Machine-learning estimates, not calculations

| formula | symmetry | system | method | result |
|---|---|---|---|---|
| α-quartz silica | P3_221, no. 154 | complex formed by Y substituting for Si and Ag substituting for Si | ML-estimated hybrid DFT (HSE06) | complex binding energy (Ag_Si^{2-} + Y_Si^{-} -> (Ag_Si–Y_Si)^{3-}, > 0 is attractive) -0.71 eV |
| orthorhombic hafnia (HfO2) | Pca2_1, no. 29 | complex formed by Ta substituting for Hf and Li substituting for Hf | ML-hybrid DFT (HSE06) | complex binding energy (Li_Hf^{3-} + Ta_Hf^{+} -> (Li_Hf–Ta_Hf)^{2-}, > 0 is attractive) 0.8 eV |
| diamond-cubic germanium | - | complex formed by substitutional Ti and substitutional Bi | ML-hybrid DFT (HSE06) | complex binding energy (Bi_Ge^{+} + Ti_Ge^{0} -> (Bi_Ge–Ti_Ge)^{+}, > 0 is attractive) 0.14 eV |
| diamond (carbon) | - | complex formed by interstitial N and interstitial N | ML-hybrid DFT (HSE06) | complex binding energy (N_i^{-} + N_i^{-} -> (N_i–N_i)^{2-}, > 0 is attractive) 1.15 eV |
| zinc-blende indium phosphide | F-43m, no. 216 | complex formed by Y substituting for In and a P antisite on the In site | surrogate hybrid DFT (HSE06) | complex binding energy (p-type limit, E_F = E_v, > 0 is attractive) 0.13 eV |
| beta-silicon nitride | - | complex formed by Ca substituting for Si and B substituting for Si | surrogate hybrid DFT (HSE06) | complex binding energy (n-type limit, E_F = E_c, > 0 is attractive) -0.82 eV |
| HfZrO4 | Pc | In on Hf's site next to interstitial N, an ordered alloy | ML-hybrid DFT (HSE06) | complex binding energy (In_Hf^{-} + N_i^{-} -> (In_Hf–N_i)^{2-}, > 0 is attractive) -0.04 eV |
| zinc-blende gallium antimonide | - | complex formed by W substituting for Ga and Be substituting for Ga | ML-predicted hybrid DFT (HSE06) | complex binding energy (n-type limit, E_F = E_c, > 0 is attractive) 0.02 eV |
| zinc-blende CdTe | F-43m | Cl on Te's site next to I on Te's site | surrogate hybrid DFT (HSE06) | complex binding energy (neutral pair from neutral constituents, > 0 is attractive) -0.13 eV |
| cubic zinc telluride (ZnTe) | F-43m, no. 216 | complex formed by Re substituting for Zn and Li substituting for Zn | estimated hybrid DFT (HSE06) | complex binding energy (Li_Zn^{-} + Re_Zn^{0} -> (Li_Zn–Re_Zn)^{-}, > 0 is attractive) 0.08 eV |
| wurtzite zinc oxide | P6_3mc, no. 186 | complex formed by the O self-interstitial and interstitial Ni | estimated hybrid DFT (HSE06) | complex binding energy (neutral pair from neutral constituents, > 0 is attractive) 0.47 eV |
| monoclinic zirconium dioxide | - | complex formed by interstitial Na and a Zr vacancy defect | ML-hybrid DFT (HSE06) | complex binding energy (neutral pair from neutral constituents, > 0 is attractive) 5.2 eV |
| MgO | Fm-3m | C on O's site next to interstitial Cu | surrogate hybrid DFT (HSE06) | complex binding energy (C_O^{2-} + Cu_i^{+} -> (C_O–Cu_i)^{-}, > 0 is attractive) 2.44 eV |
| theta-aluminum oxide | - | complex formed by interstitial N and C substituting for O | estimated hybrid DFT (HSE06) | complex binding energy (C_O^{0} + N_i^{0} -> (C_O–N_i)^{0}, > 0 is attractive) 2.29 eV |
| diamond cubic Si | Fd-3m | Pd on Si's site next to interstitial Na | ML-estimated hybrid DFT (HSE06) | complex binding energy (Pd_Si^{-} + Na_i^{+} -> (Pd_Si–Na_i)^{0}, > 0 is attractive) 0.57 eV |
| c-indium(III) oxide | - | complex formed by an O vacancy defect and W substituting for In | ML-predicted hybrid DFT (HSE06) | complex binding energy (W_In^{3+} + Vac_O^{+} + e⁻ -> (W_In–Vac_O)^{3+}, > 0 is attractive) -0.16 eV |
| wurtzite AlN | P63mc | interstitial H next to interstitial Mn | surrogate hybrid DFT (HSE06) | complex binding energy (neutral pair from neutral constituents, > 0 is attractive) 2.37 eV |
| rutile titanium dioxide | P4_2/mnm, no. 136 | complex formed by S substituting for O and Ga substituting for Ti | estimated hybrid DFT (HSE06) | complex binding energy (Ga_Ti^{-} + S_O^{4+} -> (Ga_Ti–S_O)^{3+}, > 0 is attractive) 0.86 eV |
| 4H-silicon carbide | - | complex formed by interstitial Na and Al substituting for Si | surrogate hybrid DFT (HSE06) | complex binding energy (Al_Si^{-} + Na_i^{+} -> (Al_Si–Na_i)^{0}, > 0 is attractive) 0.63 eV |
| zinc-blende gallium arsenide | - | complex formed by interstitial Cr and O substituting for As | ML-hybrid DFT (HSE06) | complex binding energy (O_As^{-} + Cr_i^{0} -> (O_As–Cr_i)^{-}, > 0 is attractive) 0.91 eV |
| 2H-molybdenum disulphide | - | complex formed by interstitial Ni and Be substituting for Mo | ML-estimated hybrid DFT (HSE06) | complex binding energy (Be_Mo^{-} + Ni_i^{+} -> (Be_Mo–Ni_i)^{0}, > 0 is attractive) 1.39 eV |
| sinoite (disilicon dinitride oxide) | - | complex formed by Lu substituting for Si and B substituting for Si | ML-predicted hybrid DFT (HSE06) | complex binding energy (B_Si^{-} + Lu_Si^{-} -> (B_Si–Lu_Si)^{2-}, > 0 is attractive) -0.39 eV |
| α-quartz GeO2 | P3121 | P on Ge's site next to Sr on Ge's site | estimated hybrid DFT (HSE06) | complex binding energy (n-type limit, E_F = E_c, > 0 is attractive) 1.73 eV |
| monoclinic gallium(III) oxide | - | complex formed by I substituting for O and Ca substituting for Ga | surrogate hybrid DFT (HSE06) | complex binding energy (Ca_Ga^{+} + I_O^{3+} -> (Ca_Ga–I_O)^{4+}, > 0 is attractive) 1.92 eV |